ML-DFT (r2SCAN) predicts that La2Ir2Pd4B in P4/mmm has a cohesive energy of 5.7 eV/atom.
ML-DFT (r2SCAN) predicts that LaYLu2Hg2O in P2/m has a cohesive energy of 4.3 eV/atom.
ML-r²SCAN+rVV10 predicts that Cs3Bi5Cu2Se10 in Pnnm has a cohesive energy of 3.2 eV/atom.
ML-DFT (r2SCAN) predicts that Sc4PtRh in P6/mmm has a cohesive energy of 5.3 eV/atom.
ML-DFT (r2SCAN) predicts that ScGaSb in Cmcm has a cohesive energy of 3.8 eV/atom.
ML-DFT (r2SCAN) gives Ti2RuO6 in P2_1/c a cohesive energy of 6.2 eV/atom.
ML-DFT (r2SCAN) predicts that FeAlRhZn in F-43m has a cohesive energy of 4.2 eV/atom.
ML-r²SCAN+rVV10 gives Al2NbSnTe6 in C2/m a cohesive energy of 3.7 eV/atom.
ML-r²SCAN+rVV10 predicts that Tb2Se in I4/mmm has a cohesive energy of 5.2 eV/atom.
ML-DFT (r2SCAN) predicts that Ca2AlVO5 in Ima2 has a cohesive energy of 6.1 eV/atom.
ML-DFT (r2SCAN) predicts that Hf4Sc5 in I4/mmm has a cohesive energy of 5.0 eV/atom.
ML-DFT (r2SCAN) gives Sr3La12CrFe3Ag3 in I4mm a cohesive energy of 3.5 eV/atom.
ML-DFT (r2SCAN) gives MgAu5As in P4/mmm a cohesive energy of 3.2 eV/atom.
ML-DFT (r2SCAN) predicts that RuCu4 in R-3m has a cohesive energy of 4.3 eV/atom.
ML-DFT (r2SCAN) predicts that Cr3NiGe4As4 in Pm-3m has a cohesive energy of 3.5 eV/atom.
ML-DFT (r2SCAN) predicts that Zr3Pb2B4 in P-6m2 has a cohesive energy of 6.0 eV/atom.